ML-r²SCAN predicts that Al2Ni3La in P6/mmm has a bulk resistivity at room temperature of 18.1 micro-ohm cm.